Machine-learning estimates, not calculations

NiAl(110) on NbC(110) (rock salt structure) / surrogate r²SCAN+rVV10 (remark: this method has passed no lab check, and failed one on pairs that react) / reversible work per unit area to separate the interface into two free surfaces 3.3 J/m²
Hf₃Si₂(110)/SrTl(110) / surrogate r²SCAN+rVV10 / work per unit area to separate the interface into two free surfaces 2.3 J/m²
Ti₅Al₂C₃(0001)/MgGeN₂(010) / surrogate r²SCAN+rVV10 (remark: this method failed a lab check: work of separation) / work per unit area to separate the interface into two free surfaces 3.1 J/m²
InGaN₂(100) [wurtzite (11-20)]/SiGe(110) / surrogate r²SCAN+rVV10 / work per unit area to separate the interface into two free surfaces 2.1 J/m²
P6/mmm LaCu2(10-11) on R-3m RbHoSe2(0001) / surrogate r²SCAN+rVV10 (remark: this method failed a lab check: work of separation) / work per unit area to separate the interface into two free surfaces 0.4 J/m²
Pnnm PtGe2(110) on Pbcn FeAl3Si2(001) / surrogate r²SCAN+rVV10 / work per unit area to separate the interface into two free surfaces 2.4 J/m²
NdNbO₄(010)/InPO₄(011) / surrogate r²SCAN+rVV10 / work per unit area to separate the interface into two free surfaces 1.2 J/m²
Ta(110)/SrSi₆N₈(010) / surrogate r²SCAN+rVV10 (remark: this method failed a lab check: work of separation) / work per unit area to separate the interface into two free surfaces 3.5 J/m²
TaIrTe₄(001)/Be(101̄1) / surrogate r²SCAN+rVV10 / work per unit area to separate the interface into two free surfaces 0.4 J/m²
KHoS₂(0001)/InP(111)A / surrogate r²SCAN+rVV10 / work per unit area to separate the interface into two free surfaces 0.5 J/m²
TiRu(111)/LaMg₃(110) / surrogate r²SCAN+rVV10 / work per unit area to separate the interface into two free surfaces 3.3 J/m²
RuAl(110)/Mo₂GaC(0001) / surrogate r²SCAN+rVV10 / work per unit area to separate the interface into two free surfaces 5.3 J/m²